Note: every value here is a machine-learned estimate of the named method's result; none was calculated or measured. Some random noise has been added.

Property: binding energy (neutral defects, positive means attraction); system: the $\mathrm{As_{O}}$–$\mathrm{As_{O}}$ pair in ordered Hf$_{0.5}$Zr$_{0.5}$O$_{2}$ (Pc, ordered alloy); surrogate HSE06 value: about 1.73 eV.
If you need the interfacial work of separation (both surfaces relaxed, impurity retained by the one that binds it more strongly) for Ca(111) on Al-terminated Ti$_2$AlC(0001) with C at an areal density of 2.1 nm^-2 between them (remark: not checked against measurements), surrogate r²SCAN gives 1.80 J m⁻².
Method: surrogate r²SCAN+rVV10; property: interfacial work of separation (both surfaces relaxed, impurity retained by the one that binds it more strongly); structure: the RuAl(110)/ReB$_2$(11-20) boundary decorated with 13.4 atoms of C per square nanometre (remark: this method has passed no lab check, and failed one on pairs that react); value: about 3.9 J m⁻².
Next is the Sn(100)/ZrN(001) stack with H at 1.25 monolayer coverage between the layers (remark: this method has passed no lab check, and failed one on pairs that react), where surrogate r²SCAN+rVV10 puts the impurity-modified work of separation at 1.3 J m⁻².
The surrogate r²SCAN data give the segregation energy per atom (most stable interface position minus a position inside the semiconductor) for C on the Ge sublattice at an interface site in the CoSi$_2$/Ge(110) stack (remark: an idealized interface) as about -0.09 eV.
Based on surrogate r²SCAN+rVV10, the relaxed separation work (lower of the values for leaving the impurity on the film or on the substrate) for Sn(100) on MoO$_2$(010) with 12.1 Cl atoms per square nanometre where the two meet (remark: this method has passed no lab check, and failed one on pairs that react) is estimated at 0.64 J m⁻².
At the surrogate r²SCAN level, the interfacial work of separation for polar orthorhombic hafnia-structured ZrO$_2$(110) covered first with O at 0.17 monolayer coverage and then with V(110) (remark: not checked against measurements) is 2.13 J m⁻².
Density functional theory with surrogate HSE06 puts the complex binding energy (neutral pair from neutral constituents, positive means attraction) for a Nb interstitial defect complexed with Nb at a substitutional site (Nb_i–Nb_Si) in Si at 1.64 eV.
For the complex binding energy for neutral defects (energy released on pairing) of Pt on Zn's site next to interstitial Mo in wurtzite ZnO (P63mc), surrogate HSE06 yields 4.6 eV.
For TaN-terminated Ta$_2$N(11-21) covered first with Si at 0.56 monolayer coverage and then with TiAl(101) (remark: this method has passed no lab check, and failed one on pairs that react), we find the surrogate r²SCAN+rVV10 work of separation after relaxation to be 2.9 J m⁻².
Method: surrogate r²SCAN; property: minimum segregation energy (interface minus semiconductor interior, at the most favourable site); structure: the H_i defect placed at the VIr-on-Si(111) interface (remark: an idealized interface); value: -1.5 eV.
The trap binding energy (last interstitial only, all species neutral, positive if trapped) for the vacancy-centred CV cluster in diamond-cubic Ge (Fd-3m) after capturing an interstitial Cr atom, according to surrogate HSE06, is 4.4 eV.
Result for the Cu(001)/B-terminated TaB$_2$(0001) stack with Cl at a coverage of 0.75 ML between the layers (remark: not checked against measurements), surrogate r²SCAN level, film-substrate work of separation (including relaxation, with the impurity remaining on the surface where it is more stable): about 0.5 J m⁻².
